1. Ti2RhIrAs2 (Pm): ML-r²SCAN effective mass (holes) 0.9 m_e
2. junction between InAs and In₀.₁₈₇₅Al₀.₅Ga₀.₃₁₂₅P₀.₁₈₇₅Sb₀.₈₁₂₅ grown on In₀.₃₇₅Al₀.₆₂₅As(001): ML-HSE06 with spin–orbit coupling (remark: this method failed a lab check) conduction band offset E_c(second layer) − E_c(first layer) 1.0 eV